ML-r2SCAN with HSE06 band edges predicts that a N-on-O substitution in BaLa2ZnO5 (space group I4/mcm, No. 140) (at the chemical potential limit most favorable to the defect) (remark: further charges may be stable) has an energy of formation for net charge +2 with the electron chemical potential at the VBM of 0.51 eV.
ML-r²SCAN predicts that LaBiO2Se (space group P21/m, No. 11) has a hole polaron effective mass of 2.28 m0.
ML-HSE predicts that TlTi2(AsO4)3 (space group R-3c, No. 167) has a density ρ of 4.43 g cm⁻³.
ML-r²SCAN predicts that Ba2DyGe3 (space group Fmmm, No. 69) has an interband contribution to ε2 at 0.75 eV of 20.3.